According to an ML model of a learned potential, glassy Y/Al-doped SiO$_{2}$ (13 cation % Y and 6 cation % Al) has a density of 2.55 g/cm3.

At the ML model of a learned potential level, glassy germanium-antimony-sulfur (19 at.% Ge, 24 at.% Sb and 57 at.% S) shows a density of 3.62 g/cm3.

According to an ML model of a learned potential, glassy Si$_{24.1}$Ta$_{8}$Y$_{4.4}$O$_{40.6}$N$_{22.8}$ has a density of 4.31 g/cm3.

According to an ML model of a learned potential, amorphous Si14As18S68 has a density of 2.21 g/cm3.

At the ML model of a learned potential level, glassy gallium-silicon (49 at.% Ga and 51 at.% Si) shows a density of 4.27 g/cm3.

At the ML model of a learned potential level, amorphous Si12Ge4Te84 shows a density of 5.18 g/cm3.

According to an ML model of a learned potential, glassy La-Si-Ti-O (cation ratio La:Si:Ti = 60:29:11) has a density of 5.11 g/cm3.

According to an ML model of a learned potential, glassy silicon-arsenic-tellurium-selenium (11 at.% Si, 45 at.% As, 36 at.% Te and 8 at.% Se) has a density of 4.70 g/cm3.

At the ML model of a learned potential level, glassy arsenic-antimony-sulfur (9 at.% As, 22 at.% Sb and 69 at.% S) shows a density of 3.44 g/cm3.

At the ML model of a learned potential level, glassy Si$_{19.1}$Y$_{14.6}$Ti$_{3.8}$O$_{51.8}$N$_{10.6}$ shows a density of 3.76 g/cm3.

According to an ML model of a learned potential, glassy Si-Sc-O (cation ratio Si:Sc = 63:37) has a density of 2.69 g/cm3.

According to an ML model of a learned potential, glassy germanium-arsenic-selenium (4 at.% Ge, 11 at.% As and 85 at.% Se) has a density of 4.10 g/cm3.

According to an ML model of a learned potential, amorphous Ge12Sb6Si82 has a density of 4.03 g/cm3.

According to an ML model of a learned potential, glassy Ta$_{19.6}$Si$_{13.1}$O$_{51.1}$N$_{16.1}$ has a density of 5.49 g/cm3.

According to an ML model of a learned potential, glassy silicon-arsenic (28 at.% Si and 72 at.% As) has a density of 3.97 g/cm3.

At the ML model of a learned potential level, glassy germanium-silicon-selenium-sulfur (33 at.% Ge, 17 at.% Si, 28 at.% Se and 22 at.% S) shows a density of 3.44 g/cm3.

According to an ML model of a learned potential, glassy Si-Al-Y-O (cation ratio Si:Al:Y = 48:38:14) has a density of 2.85 g/cm3.

According to an ML model of a learned potential, glassy arsenic-selenium-sulfur (26 at.% As, 37 at.% Se and 37 at.% S) has a density of 3.44 g/cm3.

According to an ML model of a learned potential, glassy silicon-antimony-tellurium-sulfur (10 at.% Si, 5 at.% Sb, 53 at.% Te and 32 at.% S) has a density of 4.42 g/cm3.

According to an ML model of a learned potential, glassy arsenic-selenium-sulfur (46 at.% As, 6 at.% Se and 48 at.% S) has a density of 3.26 g/cm3.

According to an ML model of a learned potential, glassy germanium-arsenic-selenium-sulfur (10 at.% Ge, 26 at.% As, 15 at.% Se and 49 at.% S) has a density of 3.10 g/cm3.

According to an ML model of a learned potential, amorphous As45Sb10Si8S30Se7 has a density of 3.68 g/cm3.

According to an ML model of a learned potential, amorphous Sc76Mg16Si8 oxide has a density of 3.67 g/cm3.

According to an ML model of a learned potential, amorphous Sb80Sr13Mg7 oxide has a density of 4.41 g/cm3.

According to an ML model of a learned potential, glassy (Al$_{0.57}$Sc$_{0.43}$)$_{2}$O$_{3}$ has a density of 3.37 g/cm3.

According to an ML model of a learned potential, amorphous As59Ga6Ge35 has a density of 4.82 g/cm3.

At the ML model of a learned potential level, glassy arsenic-antimony-tellurium-selenium (36 at.% As, 19 at.% Sb, 38 at.% Te and 7 at.% Se) shows a density of 5.48 g/cm3.

According to an ML model of a learned potential, glassy Si-Ta-Al-O (cation ratio Si:Ta:Al = 55:27:18) has a density of 3.57 g/cm3.

According to an ML model of a learned potential, glassy Sr-Si-Mg-Ti-O (cation ratio Sr:Si:Mg:Ti = 56:19:15:10) has a density of 3.93 g/cm3.

According to an ML model of a learned potential, glassy Ge$_{20}$Ta$_{15.1}$O$_{39.6}$N$_{25.3}$ has a density of 5.69 g/cm3.

At the ML model of a learned potential level, glassy Si$_{31.9}$Mg$_{5.6}$O$_{48.7}$N$_{13.7}$ shows a density of 2.52 g/cm3.

At the ML model of a learned potential level, glassy Al-Si-Mg-O (cation ratio Al:Si:Mg = 48:44:8) shows a density of 2.54 g/cm3.